Estimated by a model fitted to DFT

crystal & method & remark & work of separation [J m⁻²] \\
\hline
I4/mmm TaNi2(001) on Fm-3m NaCl(110) & estimated r²SCAN+rVV10 & this method failed a lab check: work of separation & 0.68 \\
PtCoO$_{2}$ (11-20)/Re (10-10) & estimated r²SCAN+rVV10 & - & 3.45 \\
Ce (001)/ZnTiO$_{3}$ (10−14) & estimated r²SCAN+rVV10 & this method failed a lab check: a work of adhesion's change between two substrates & 2.29 \\
R-3m PtCoO2(01-12) on P63/mmc MnAs(10-10) & estimated r²SCAN+rVV10 & - & 1.49 \\